Values estimated by a neural network for possibly hypothetical materials:

In₀.₁₈₇₅Al₀.₁₂₅Ga₀.₆₈₇₅As₀.₆₂₅P₀.₃₇₅/InAlP (50% In) heterostructure on a (001) In₀.₃₇₅Al₀.₆₂₅As substrate by ML-HSE06 + spin-orbit coupling (remark: this method failed a lab check) → barrier height for holes going from In₀.₁₈₇₅Al₀.₁₂₅Ga₀.₆₈₇₅As₀.₆₂₅P₀.₃₇₅ to In₀.₅Al₀.₅P 0.53 eV
TiVGeC (space group P63mc) by ML-PBEsol → bulk elastic modulus 187 GPa
ScIr2 on InAlAs2(001) by ML-r2SCAN → energy per unit interface area 0.44 J/m²
AgZn₂GaS₄ (silver zinc gallium sulfide) (space group I4̄2m, tetragonal), Ga-site Ru, defect formation energy minimized over growth conditions by ML-r2SCAN+rVV10 with HSE06 band edges (remark: further charges may be stable) → ΔH_f (E_F = E_VBM + E_g/2) 1.83 eV
Ca₃ZnGa₄O₁₀ (calcium zinc gallium oxide) (space group Pca2₁, orthorhombic), (010) surface plane by ML-r2SCAN → E_vac − E_VBM 6.11 eV
CaIr₄Au₂Sn₄ intermetallic (space group R3̄, rhombohedral) by ML-r2SCAN → predicted bandgap energy 0.00 eV
ZrS₃(001) (P2₁/m) deposited on Ga₂Te₅(100) (I4/m) by ML-r2SCAN+rVV10 with HSE06 band edges → barrier height for holes going from ZrS₃ to Ga₂Te₅ -0.71 eV
Pr6Si4S17 (space group P-421m) by ML-r2SCAN+rVV10 → isotopically pure average lattice thermal conductivity at room temperature (r2SCAN, BTE) 1.76 W/m-K
Cd(0001) on Sr-ended SrSnO3(010) (orthorhombic perovskite structure) by ML-r2SCAN+rVV10 (remark: this method failed a lab check) → ideal work of separation 0.64 J/m²
TlZrVF₇ (thallium zirconium vanadium fluoride) (space group Cmcm, orthorhombic) by ML-r2SCAN+U → CBM effective mass 2.77 mₑ
CaSi/ZnO(0001) interface by ML-r2SCAN with HSE06 band edges (remark: this method failed a lab check) → φ_Bn -0.77 eV
Mn₃FeW₄N₈ (manganese iron tungsten nitride) (space group P3̄, trigonal) by ML-r2SCAN → predicted bandgap energy 0.00 eV
Zn0.3125Cd0.6875Se/Al0.125Ga0.875Sb on InAs0.5625P0.4375(001) by ML-HSE06 + spin-orbit coupling (remark: this method failed a lab check) → barrier height for holes going from Zn₀.₃₁₂₅Cd₀.₆₈₇₅Se to Al₀.₁₂₅Ga₀.₈₇₅Sb -1.51 eV
ErMg(110) (Pm3̄m) on a Ni₃C(011̄2) (R3̄c) substrate by ML-r2SCAN+rVV10 (remark: this method failed a lab check) → ideal work of separation 3.75 J/m²
NaHo₃Ge₄Sb₂Pd₅ (space group P2, monoclinic) by ML-r2SCAN → plasma frequency 2.94 eV
Ba₂Zn₂InSi₃S₁₁ (space group C2/c, monoclinic) by ML-r2SCAN+rVV10 → CBM effective mass 3.5 mₑ